Surrogate-model predictions

compound & method & remark & work of separation [J/m²] \\
\hline
Fm$\bar{3}$m SnF$_3$(111)/Cmc2$_1$ HfGeTe$_4$(010) stack & ML-r2SCAN+rVV10 & - & 0.22 \\
Pnma Ir$_2$Si(001)/R3m KBrO$_3$(11$\bar{2}$0) stack & ML-r2SCAN+rVV10 & this method failed a lab check: work of separation & 1.36 \\
C2/m Nb$_2$Se(001)/I4/mcm Mo$_2$B(101) stack & ML-r2SCAN+rVV10 & - & 2.41 \\
Pm$\bar{3}$m BaMoO$_3$(110)/Fm$\bar{3}$m TaC(100) stack & ML-r2SCAN+rVV10 & - & 1.16 \\
Pa-3 PdAs2(110) on F-43m CdS(110) & ML-r2SCAN+rVV10 & this method failed a lab check: work of separation & 1.01 \\
Ti(0001) on Si3N4(0001) (β-silicon nitride structure) & ML-r2SCAN+rVV10 & this method failed its lab check & 4.47 \\
I$\bar{4}$2d CuAlS$_2$(110)/P6$_3$/mmc LaSeF(0001) stack & ML-r2SCAN+rVV10 & - & 1.05 \\
Fm$\bar{3}$m BaF$_2$(111)/P2$_1$/m PbTi$_3$O$_7$(001) stack & ML-r2SCAN+rVV10 & - & 0.97 \\